formula; symmetry; system; method; barrier height for migration [eV]
neodymium aluminum oxide (NdAlO₃); P6₃cm, No. 185; V_{Nd} migration, ion charge: 3, path: the easiest; ML-HSE06 on a learned potential's paths; 2.66